Estimates for ideal, clean interfaces

{"formula": "hexagonal Zr5Si3 (0001)/hexagonal TaB2 (0001)", "xc": "surrogate r²SCAN+rVV10", "work of separation [J/m²]": 4.5}
{"formula": "hexagonal MnBi (10-10)/monoclinic Co2Al9 (001)", "xc": "surrogate r²SCAN+rVV10", "work of separation [J/m²]": 1.65}
{"formula": "M-LiTa3O8 (010)/rhombohedral GaF3 (01-12)", "xc": "surrogate r²SCAN+rVV10", "work of separation [J/m²]": 1.14}
{"formula": "Re (0001) bonded to B-terminated TiB2 (0001)", "xc": "surrogate r²SCAN+rVV10", "remark": "this method has passed no lab check, and failed one on pairs that react", "work of separation [J/m²]": 5.52}
{"formula": "trigonal Ni2In3 (0001)/orthorhombic SnS (100)", "xc": "surrogate r²SCAN+rVV10", "remark": "this method failed a lab check: work of separation", "work of separation [J/m²]": 0.73}
{"formula": "Fm-3m Au(111) on P-421c Pd4Se(100)", "xc": "surrogate r²SCAN+rVV10", "work of separation [J/m²]": 2.96}
{"formula": "Cmcm CaPtO3(110) on Fd-3m C(100)", "xc": "surrogate r²SCAN+rVV10", "work of separation [J/m²]": 3.48}
{"formula": "Fm-3m CoSi2(110) on Fm-3m HfB12(111)", "xc": "surrogate r²SCAN+rVV10", "work of separation [J/m²]": 4.07}
{"formula": "anti-ThCr2Si2-type Gd2BiO2 (103)/bcc Li (110)", "xc": "surrogate r²SCAN+rVV10", "work of separation [J/m²]": 1.24}
{"formula": "Pm-3m TmAu(100) on Pm-3m RuAl(111)", "xc": "surrogate r²SCAN+rVV10", "work of separation [J/m²]": 4.16}
{"formula": "antifluorite Ir2P (111)/TiSi2 (021) (Cmcm)", "xc": "surrogate r²SCAN+rVV10", "work of separation [J/m²]": 3.63}
{"formula": "monoclinic Nb2Se3 (10-1)/orthorhombic Pd7Se4 (100)", "xc": "surrogate r²SCAN+rVV10", "work of separation [J/m²]": 1.15}
{"formula": "cubic NiAl (110)/cubic NaBr (110)", "xc": "surrogate r²SCAN+rVV10", "remark": "this method failed a lab check: work of separation", "work of separation [J/m²]": 0.47}
{"formula": "monoclinic HfTe3 (001)/loellingite FeAs2 (101)", "xc": "surrogate r²SCAN+rVV10", "remark": "this method failed a lab check: work of separation", "work of separation [J/m²]": 0.92}
{"formula": "orthorhombic BaSiN2 (010)/α-BiTaO4 (010)", "xc": "surrogate r²SCAN+rVV10", "work of separation [J/m²]": 0.56}
{"formula": "I41/amd WB(001) on P42/mnm MgH2(110)", "xc": "surrogate r²SCAN+rVV10", "remark": "this method failed a lab check: work of separation", "work of separation [J/m²]": 1.87}
{"formula": "Fm-3m TaN(100) on Pm-3n Cr3Si(100)", "xc": "surrogate r²SCAN+rVV10", "work of separation [J/m²]": 4.35}
{"formula": "orthorhombic Pd3S (001)/cubic GaN (110)", "xc": "surrogate r²SCAN+rVV10", "remark": "this method failed a lab check: work of separation", "work of separation [J/m²]": 1.94}
{"formula": "orthorhombic NiSi (111)/D0a TaNi3 (010)", "xc": "surrogate r²SCAN+rVV10", "work of separation [J/m²]": 4.69}
{"formula": "cubic TaN (100)/β-WP2 (021)", "xc": "surrogate r²SCAN+rVV10", "work of separation [J/m²]": 2.58}
{"formula": "fcc Pd (110)/tetragonal Bi2O2Se (103)", "xc": "surrogate r²SCAN+rVV10", "remark": "this method failed a lab check: work of separation", "work of separation [J/m²]": 1.93}
{"formula": "hexagonal Pd2Si (10-10)/hexagonal Nb2GaC (0001)", "xc": "surrogate r²SCAN+rVV10", "work of separation [J/m²]": 4.36}
{"formula": "fcc Au (110)/cubic GaAs (100)", "xc": "surrogate r²SCAN+rVV10", "remark": "this method failed a lab check: work of separation", "work of separation [J/m²]": 1.74}
{"formula": "tetragonal Mo5Si3 (100)/hexagonal Ru (10-11)", "xc": "surrogate r²SCAN+rVV10", "work of separation [J/m²]": 5.06}